Surrogate-model predictions for materials that may not exist (not calculations).

According to an ML model of a dielectric-dependent hybrid + SOC, β-Al0.75In0.5Ga0.75O3/β-Al0.25In0.5Ga1.25O3 on β-Ga2O3(010) (remark: this method failed a lab check) has a CBO (β-Al0.25In0.5Ga1.25O3 − β-Al0.75In0.5Ga0.75O3) of -0.27 eV.
At the ML model of a dielectric-dependent hybrid + SOC level, the junction between BiSc0.5In0.5O3 and Ba0.5Sr0.5GeO3 (substrate: BiScO3(001)) (remark: this method failed a lab check) shows a CBO (Ba0.5Sr0.5GeO3 − BiSc0.5In0.5O3) of -2.62 eV.
At the ML model of a dielectric-dependent hybrid + SOC level, the junction between Y0.5Bi0.5Sc0.5In0.5O3 and YScO3 (substrate: KTaO3(001)) (remark: this method failed a lab check) shows a CBO (YScO3 − Y0.5Bi0.5Sc0.5In0.5O3) of 1.47 eV.
At the ML model of a dielectric-dependent hybrid + SOC level, the junction between Ba0.5Sr0.5TiO3 and BaTiO3 (substrate: LaAlO3(001)) (remark: this method failed a lab check) shows a CBO (BaTiO3 − Ba0.5Sr0.5TiO3) of -0.03 eV.